{"compound": "interface of Ga0.5625In0.4375As with In0.8125Ga0.1875As0.625P0.375, coherently strained to (001)-oriented GaAs0.5Sb0.5", "method": "ML-HSE06 + spin-orbit coupling", "remark": "this method failed a lab check", "electron barrier from the first layer into the second [eV]": 0.03}